Predictions of a model fitted to DFT

| compound | symmetry | system | functional | remark | result |
|---|---|---|---|---|---|
| melt-quenched amorphous 75.4Al$_{2}$O$_{3}$-24.6WO$_{3}$ (mol%) | - | - | ML-r²SCAN+rVV10 | a learned potential made the glass | density ρ 4.0 g/cm3 |
| (213)-oriented Mg$_{4}$SiN$_{3}$ surface | I4$_{1}$/amd | - | ML-r2SCAN meta-GGA | - | specific surface energy 1.1 J/m² |
| Zn4Te3Se | P-43m | I on Te's site | ML-HSE06 hybrid DFT | further charges may be stable | (0/-) charge transition level above the VBM 2.2 eV |
| In0.5Ga0.5As0.125P0.875/GaAs0.375P0.625 on GaP(110) | - | - | ML-HSE06+SOC | this method failed a lab check | conduction band offset (GaAs$_{0.375}$P$_{0.625}$ relative to In$_{0.5}$Ga$_{0.5}$As$_{0.125}$P$_{0.875}$) 0.3 eV |
| ScPd/Ga$_{2}$AsP(110) contact | - | - | ML-r²SCAN with HSE06 band edges | this method failed a lab check | barrier height Φ$_{Bn}$ 0.9 eV |
| TlDyP$_{2}$Se$_{6}$ | C2/c | N$_{\mathrm{P}}$ | ML-r²SCAN+rVV10 with HSE06 band edges | further charges may be stable; 4f levels left out | (0/-) charge transition level above the VBM 1.3 eV |
| Ru(Al) alloy at 500 K | - | - | ML-r2SCAN meta-GGA | - | grain-boundary segregation free energy ΔG$_{seg}$ -0.4 eV |
| cubic Cu(100)/rhombohedral CaSnF$_{6}$(01$\bar{1}$2) interface | - | - | ML-r²SCAN+rVV10 with HSE06 band edges | this method failed a lab check | barrier height Φ$_{Bn}$ 1.0 eV |
| Nb$_{4}$Si$_{3}$Tc$_{6}$Ir$_{3}$ | P$\bar{3}$m1 | - | ML-r2SCAN meta-GGA | - | average linear thermal expansivity at T = 300 K 6 10⁻⁶/K |
| Ru3Be on amorphous HfO2 | - | - | ML-r2SCAN meta-GGA | a learned potential made the glass | unrelaxed interfacial separation energy per unit area 2.5 J/m² |
| Cr(110) on a CdF$_{2}$(111) substrate | - | - | ML-r²SCAN+rVV10 | this method failed a lab check | ideal work of separation 1.6 J/m² |
| Mg$_{2}$CdPt$_{3}$O$_{9}$ | R$\bar{3}$ | - | ML-r2SCAN meta-GGA | - | optical permittivity ε$_{opt}$ 5.7 |
| Zn$_{7}$P$_{10}$ | Fdd2 | Si$_{\mathrm{P}}$ | ML-HSE06 hybrid DFT | further charges may be stable | (0/-) charge transition level above the VBM 0.4 eV |
| monoclinic Al$_{2}$O$_{3}$(100) covered by rhombohedral Sr$_{3}$V$_{2}$O$_{8}$(0001) | - | - | ML-r²SCAN+rVV10 | this method failed a lab check | ideal work of separation 0.8 J/m² |
| ordered Rb$_{0.5}$Na$_{0.5}$Ga$_{4}$Pd$_{2}$Pt$_{2}$ | P4/mmm | - | ML-r2SCAN meta-GGA | - | bulk modulus B$_{0}$ 59 GPa |
| Ba$_{2}$SiO$_{4}$ | P2$_{1}$/c | temperature: 300 | ML-r2SCAN meta-GGA | - | average LTC at 300 K excluding isotope scattering, from r2SCAN Boltzmann transport calculations 1.2 W/m-K |
| Co7Ge3 | C2/m | (20-1) surface | ML-GGA-PBEsol | - | specific surface energy 1.9 J/m² |
| FeGaSiO5 | Pnma | Ga migration by the vacancy mechanism, charge: 2, path: the easiest | ML-r²SCAN on a learned potential's paths | - | migration energy ΔE$_{m}$ 1.5 eV |
| Cu2FeAlO4 | P2/c | - | ML-r²SCAN+U | - | bulk modulus B$_{0}$ 170 GPa |
| KMnInSe$_{3}$ | P$\bar{1}$ | - | ML-r2SCAN meta-GGA | - | effective mass (holes) 4 mₑ |
| ordered La$_{2}$Ge$_{0.5}$Si$_{0.5}$Se | I$\bar{4}$m2 | - | ML-r²SCAN+rVV10 | - | bare plasma frequency ω$_{pl}$ 1.2 eV |
| VCd$_{2}$BiSe$_{6}$ | P$\bar{1}$ | H$_{\mathrm{i}}$ | ML-r²SCAN+rVV10 with HSE06 band edges | further charges may be stable | (+/0) charge transition level above the VBM 0.8 eV |
| bilayer VAsSe4 | - | - | ML-r²SCAN+rVV10 | this method failed a lab check | W$_{sep}$ 0.31 J/m² |
| SiGe (81.25% Ge)/SiSn (12.5% Sn) heterostructure grown on Ge(110) | - | - | ML-HSE06+SOC | this method failed a lab check | conduction band offset (Si$_{0.875}$Sn$_{0.125}$ relative to Si$_{0.1875}$Ge$_{0.8125}$) -0.3 eV |
| ordered Cd$_{0.75}$Zn$_{0.25}$S | P$\bar{4}$3m | Li$_{\mathrm{Cd}}$ | ML-r²SCAN with HSE06 band edges | further charges may be stable | (0/-) charge transition level above the VBM 0.3 eV |
| Ca$_{2}$NbO$_{4}$ | P4/n | - | ML-r2SCAN meta-GGA | - | estimated bandgap 0.8 eV |
| a-SiO$_{2}$/(Po,Mo)O$_{x}$/a-HfO$_{2}$ (Po:Mo = 75:25 in the interlayer) | - | - | ML-r2SCAN meta-GGA | a learned potential made the glass; this method failed a lab check; the HfO2 is largely crystalline | Vth change -0.86 V |
| LaMg$_{2}$GaGe | Cmmm | - | ML-r2SCAN meta-GGA | - | bare plasma frequency ω$_{pl}$ 3.6 eV |
| Pd5InTe3 | P-3m1 | - | ML-HSE06 hybrid DFT | - | estimated bandgap 0.0 eV |
| Ag$_{3}$SiP$_{7}$ | P2$_{1}$/m | V$_{\mathrm{Ag}}$, in the growth limit that most favours this defect | ML-r²SCAN with HSE06 band edges | further charges may be stable | defect formation enthalpy with the Fermi energy at midgap 0.4 eV |
| V$_{2}$Ru$_{3}$Zn | I4mm | - | ML-r2SCAN meta-GGA | - | bare plasma frequency ω$_{pl}$ 2.5 eV |
| melt-quenched amorphous Ge$_{19}$Sb$_{8}$Te$_{67}$Se$_{6}$ | - | - | ML-r²SCAN+D3 | a learned potential made the glass | formation energy per atom (ΔE$_{f}$) 0.0 eV atom⁻¹ |